Output of a DFT surrogate for known or invented materials (not calculations):

1. Ba3SiV in P2_1/m, monoclinic: ML-r2SCAN+rVV10 density ρ 3.91 g/cm^3